ML-r2SCAN meta-GGA gives the (20-1) face of monoclinic CoMgPt (space group Cm) a work function of 3.78 eV.
ML-r2SCAN meta-GGA gives amorphous SiO2/HfO2 with an oxide layer of 75% Ge and 25% Rb (remark: a learned potential made the glass; this method failed a lab check; the HfO2 is largely crystalline) a change in threshold voltage of -0.700 V.
ML-r2SCAN meta-GGA gives monoclinic B4Be3C3Re4 (space group C2/m) a ΔHf of -0.18 eV/atom.
ML-r2SCAN meta-GGA predicts that AlGa3Cu15Ge (space group P2/c) has a free-carrier plasma frequency of 6.68 eV.
ML-r2SCAN+rVV10 gives monolayer SnSe on Ta(111) an unrelaxed work of separation W_sep of 4.92 J/m².
an ML model of the study of adsorption in HSE06 (starting from r2SCAN's structures) predicts that the (100) face of monoclinic C2HfO6 (space group P21/c) has a H adsorption energy (HSE06) of 1.13 eV.
ML-r2SCAN+rVV10 gives glassy 62WO3·38SiO2 (remark: a learned potential made the glass) a formation energy relative to the pure elements of -2.44 eV/atom.
ML-r2SCAN+U predicts that a neutral O vacancy in Ni3As4O6F6 (space group I-43m) (O-rich) has an E_f of 3.66 eV.